Machine-learning estimates for materials that may not exist:

With ML-DFT (r2SCAN), we obtain for the (11-21) hexagonal NiZn$_5$ surface (space group P-62m) a γ$_{surf}$ of 1.10 J/m².
Calculations on the (112) monoclinic P$_2$ZnSi$_2$ surface (space group C2/m) with ML-r2SCAN+rVV10 yield a γ$_{surf}$ of 0.87 J/m².
Calculations on the (0001) trigonal MgHfAs$_2$O$_6$ surface (space group P3m1) with ML-DFT (r2SCAN) yield a γ$_{surf}$ of 0.33 J/m².
Calculations on the (001) triclinic V$_7$As$_2$NO$_{25}$ surface (space group P-1) with ML-r2SCAN+rVV10 yield a γ$_{surf}$ of 0.20 J/m².
Calculations on the (001) tetragonal Na$_5$Al$_{32}$Ge$_4$ surface (space group P-4m2) with ML-DFT (r2SCAN) yield a γ$_{surf}$ of 0.35 J/m².
Calculations on the (10-13) trigonal RhSiTe surface (space group P-3m1) with ML-r2SCAN+rVV10 yield a γ$_{surf}$ of 0.85 J/m².
With ML-DFT (r2SCAN), we obtain for the (100) surface of Rb2BiF5 (space group Cmcm) a γ$_{surf}$ of 0.19 J/m².
With ML-DFT (r2SCAN), we obtain for the (120) surface of Y3NiSn7 (space group Amm2) a γ$_{surf}$ of 0.86 J/m².
With ML-DFT (r2SCAN), we obtain for the (201) surface of ZrIrIn5 (space group P4/mmm) a γ$_{surf}$ of 0.85 J/m².
With ML-DFT (r2SCAN), we obtain for the (21-30) trigonal SiMo$_7$W$_3$N$_{12}$ surface (space group P31m) a γ$_{surf}$ of 2.63 J/m².
With ML-r2SCAN+rVV10, we obtain for the (12-1) monoclinic Sc$_3$AsSe$_6$ surface (space group Cm) a γ$_{surf}$ of 0.48 J/m².
Calculations on the (110) cubic BaMn$_4$O$_{12}$ surface (space group Im-3m) with ML-DFT (r2SCAN) yield a γ$_{surf}$ of 0.37 J/m².
Calculations on the (10-14) rhombohedral Ho$_2$AuAl$_6$Si$_4$ surface (space group R-3m) with ML-DFT (r2SCAN) yield a γ$_{surf}$ of 1.04 J/m².
Calculations on the (11-20) surface of BeCd3TeSe3 (space group R3m) with ML-r2SCAN+rVV10 yield a γ$_{surf}$ of 0.42 J/m².
With ML-DFT (r2SCAN), we obtain for the (010) orthorhombic Y$_3$AlO$_6$ surface (space group Cmc2$_1$) a γ$_{surf}$ of 1.62 J/m².
Calculations on the (110) monoclinic Ta$_2$S$_5$ surface (space group Cc) with ML-r2SCAN+rVV10 yield a γ$_{surf}$ of 0.33 J/m².
Calculations on the (010) surface of Rb2MgSe2 (space group Ibam) with ML-r2SCAN+rVV10 yield a γ$_{surf}$ of 0.25 J/m².
Calculations on the (010) orthorhombic CuI surface (space group Cmcm) with ML-r2SCAN+rVV10 yield a γ$_{surf}$ of 0.15 J/m².
Calculations on the (101) surface of Zr2Cr15Ni6B4 (space group P1) with ML-DFT (r2SCAN) yield a γ$_{surf}$ of 2.41 J/m².
With ML-DFT (r2SCAN), we obtain for the (100) orthorhombic SrGaP surface (space group Pnma) a γ$_{surf}$ of 0.73 J/m².
With ML-r2SCAN+rVV10, we obtain for the (0001) surface of KMo7N12 (space group P-31m) a γ$_{surf}$ of 0.43 J/m².
With ML-DFT (r2SCAN), we obtain for the (20-1) surface of SiZr6Fe3 (space group P21/m) a γ$_{surf}$ of 1.73 J/m².
With ML-DFT (r2SCAN), we obtain for the (001) triclinic MoO$_3$ surface (space group P-1) a γ$_{surf}$ of 0.28 J/m².
Calculations on the (001) monoclinic Ta$_{35}$WN$_{18}$ surface (space group Cm) with ML-DFT (PBEsol) yield a γ$_{surf}$ of 3.20 J/m².
With ML-r2SCAN+U+rVV10, we obtain for the (1-22) surface of Ni(NO3)2 (space group P-1) a γ$_{surf}$ of 0.30 J/m².
Calculations on the (0001) surface of Sr2SF2 (space group P-3m1) with ML-DFT (r2SCAN) yield a γ$_{surf}$ of 0.48 J/m².
With ML-r2SCAN+rVV10, we obtain for the (131) monoclinic Mg$_3$Bi$_2$Te surface (space group C2/m) a γ$_{surf}$ of 0.39 J/m².
Calculations on the (10-10) surface of Ca37As34 (space group P3) with ML-r2SCAN+rVV10 yield a γ$_{surf}$ of 0.93 J/m².
Calculations on the (011) orthorhombic BaTiSeS$_2$ surface (space group C222$_1$) with ML-optB86b-vdW yield a γ$_{surf}$ of 0.45 J/m².
Calculations on the (100) monoclinic Ca$_6$RuIn$_2$ surface (space group P2$_1$/c) with ML-DFT (r2SCAN) yield a γ$_{surf}$ of 0.57 J/m².
With ML-DFT (r2SCAN), we obtain for the (101) tetragonal Ni$_2$Pt$_2$H surface (space group P4/mmm) a γ$_{surf}$ of 1.58 J/m².
Calculations on the (11-20) hexagonal InAlS$_3$ surface (space group P6$_1$) with ML-r2SCAN+rVV10 yield a γ$_{surf}$ of 0.62 J/m².